Estimated by a model fitted to DFT

* tetragonal Sn(100) deposited on orthorhombic NbB(001): ML-r2SCAN+rVV10 work of separation 2.5 J/m²